{"formula": "Cr7InSn10Se27", "sg": "P2_1/m", "xc": "ML-r2SCAN+rVV10", "plasma frequency [eV]": 1.0}
{"formula": "amorphous MgO-GeO2 (50 mol% GeO2, balance MgO)", "xc": "ML-r2SCAN", "remark": "a learned potential made the glass", "predicted bandgap energy with band tails included [eV]": 3.5}
{"formula": "Rb4Mo4(TeO4)(SeO4)7", "sg": "P3", "xc": "ML-r2SCAN+U", "ΔHf [eV per atom]": -1.5}
{"formula": "Ba24In3HgPd8Rh4", "sg": "R3", "xc": "ML-r2SCAN", "plasma frequency [eV]": 1.4}
{"formula": "PbBi2Al2O7", "sg": "I4/mmm", "xc": "ML-r2SCAN", "effective mass of holes [m_e]": 0.9}
{"formula": "ZnCuH2F2", "sg": "Cmc2_1", "xc": "ML-r2SCAN+rVV10", "effective mass of holes [m_e]": 3}
{"formula": "Sb2Te3(0001) [R-3m] on top of Cu2ZnSnS4(100) [I-4]", "xc": "ML-r2SCAN+rVV10 with HSE06 band edges", "ΔEv (Sb2Te3 relative to Cu2ZnSnS4) [eV]": 1.1}
{"formula": "Rh dissolved in Ta at 550 K", "xc": "ML-r2SCAN", "segregation free energy at grain boundaries (ΔF_seg) [eV]": -0.6}
{"formula": "LaDyO2Cl2", "sg": "P21/m", "case": "O migration by the vacancy mechanism, charge: -2, path: the easiest", "xc": "ML-HSE06 on a learned potential's paths", "migration energy [eV]": 0.6}
{"formula": "Ta2Ni(110) [I4/mcm]/MgIn2S4(100) [Fd-3m] contact", "xc": "ML-r2SCAN+rVV10 with HSE06 band edges", "remark": "this method failed a lab check", "n-type Schottky barrier [eV]": 0.4}
{"formula": "I dissolved in Ag at 600 K", "xc": "ML-r2SCAN", "segregation free energy at grain boundaries (ΔF_seg) [eV]": -0.6}
{"formula": "MgAg(110) [Pm-3m]/AlInP2(112) [P-4m2] [zincblende (110)] contact", "xc": "ML-r2SCAN+rVV10 with HSE06 band edges", "remark": "this method failed a lab check", "n-type Schottky barrier [eV]": 0.9}
{"formula": "amorphous Co60Nb23Ti17", "xc": "ML-r2SCAN", "remark": "a learned potential made the glass", "density [g cm⁻³]": 8.1}
{"formula": "Y2Ni4GeSi3", "sg": "P-4m2", "xc": "ML-r2SCAN", "plasma frequency [eV]": 4.9}
{"formula": "amorphous Al2O3-MgO (30.5 mol% MgO, balance Al2O3)", "xc": "ML-r2SCAN+rVV10", "remark": "a learned potential made the glass", "density [g cm⁻³]": 3.1}
{"formula": "SrC4N2F14Br4", "sg": "P21/c", "xc": "ML-r2SCAN+D4", "bulk modulus [GPa]": 11}
{"formula": "Ag2SiS3", "sg": "Cmc2_1", "case": "antisite sulfur on the silicon sublattice", "xc": "ML-HSE06", "remark": "further charges may be stable", "(−/0) charge transition level above the VBM [eV]": 1.0}
{"formula": "Ca2AlRuO6", "sg": "P4/mmm", "xc": "ML-r2SCANh", "electronic contribution to the dielectric constant": 5.9}
{"formula": "C14H20AuNS", "sg": "P-1", "xc": "ML-r2SCAN+rVV10", "effective mass of electrons [m_e]": 4}
{"formula": "InRh5Ag", "sg": "P4/mmm", "xc": "ML-r2SCAN", "bulk modulus [GPa]": 187}
{"formula": "CdGe2Se2", "sg": "P-3m1", "xc": "ML-r2SCAN+rVV10", "predicted Eg [eV]": 0.0}
{"formula": "AlGaSb (6.25% Al)–InAs0.75P0.1875Sb0.0625 heterointerface, pseudomorphic on InP0.5625Sb0.4375(110)", "xc": "ML-HSE06+SOC", "remark": "this method failed a lab check", "ΔEv (Al0.0625Ga0.9375Sb relative to InAs0.75P0.1875Sb0.0625) [eV]": 0.5}
{"formula": "Ta3NbAg2O11", "sg": "R-3c", "xc": "ML-r2SCAN", "electronic contribution to the dielectric constant": 5.8}
{"formula": "In6Pt2O", "sg": "Pnnm", "xc": "ML-r2SCAN", "plasma frequency [eV]": 4.3}
{"formula": "Pm5Mg24", "sg": "I-43m", "case": "Mg and Pm on each other's sites, charge: 0", "xc": "ML-r2SCAN", "E_f (close antisite pair) [eV]": 0.6}
{"formula": "Pt3Sn(111) contact to ML PtTe2", "xc": "ML-r2SCAN+rVV10", "work of separation without relaxation [J/m²]": 1.4}
{"formula": "Ir3Al on amorphous Al2O3", "xc": "ML-r2SCAN", "remark": "a learned potential made the glass", "ideal work of separation with unrelaxed surfaces [J/m²]": 2.0}
{"formula": "amorphous Al51Si49 oxynitride with 50% N", "xc": "ML-r2SCAN with HSE06's shift", "remark": "a learned potential made the glass; this method failed a lab check", "predicted Tauc gap [eV]": 5.0}
{"formula": "Ta", "sg": "Im-3m", "case": "dilute Fe solute", "xc": "ML-r2SCAN", "dissolution energy from the elemental solute [eV]": 0.4}
{"formula": "CuAlS2(110) [I-42d] on top of SrGd2O4(001) [Pnma]", "xc": "ML-r2SCAN+rVV10 with HSE06 band edges", "remark": "4f levels left out", "ΔEv (CuAlS2 relative to SrGd2O4) [eV]": 1.6}
{"formula": "Bi(0001) [R-3m]/AlAs(111)A [F-43m] stack", "xc": "ML-r2SCAN+rVV10", "remark": "this method failed a lab check", "work of separation (WoS) [J/m²]": 0.6}
{"formula": "Ca6Zn16N", "sg": "Im-3m", "case": "Zn migration by the interstitial mechanism, path: the easiest", "xc": "ML-r2SCAN on a learned potential's paths", "migration energy [eV]": 0.1}